# ML estimates (not calculations)

Q: What does ML-r2SCAN+rVV10 with HSE06 band edges give for KAs(001) grown on SnO(001)?
A: The valence band offset of KAs with respect to SnO is 0.32 eV.

Task: estimate the ML-r2SCAN+rVV10 with HSE06 band edges result for BaSi2O5(100) grown on CuBS2(110).
Answer: valence band offset of BaSi2O5 with respect to CuBS2 -0.04 eV